Estimated by a model fitted to DFT

ML-predicted HSE06 predicts that In on Hf's site next to Na on Hf's site in HfO2 [Pca21] has a binding energy (attraction positive) for In_Hf(-1) + Na_Hf(-1) → In_Hf–Na_Hf(-2) of 0.23 eV.